Output of a DFT surrogate for real and hypothetical materials.

We ran ML-r2SCAN on Li3AgSe2 (Ibam) (remark: without LO-TO splitting) and found that its highest optical phonon frequency at Γ is 377 cm-1.
We ran ML-r2SCAN+rVV10 with HSE06 band edges on P6_3mc magnesium telluride (10-10) on a C2/c tantalum pentoxide (100) substrate and found that its barrier height for holes going from MgTe to Ta2O5 is 3.38 eV.
When monoclinic Au1 Rh1 S2 (P2/c, No. 13) is calculated with ML-r2SCAN+rVV10, the ΔE_f is -0.42 eV atom⁻¹.
We ran an ML model of a dielectric-dependent hybrid + SOC on the junction between PbGe0.75Ti0.25O3 and PbTi0.25Sn0.75O3, strained to SrTiO3 (001) (remark: this method failed a lab check) and found that its barrier height for holes going from PbTi0.25Ge0.75O3 to PbSn0.75Ti0.25O3 is 0.16 eV.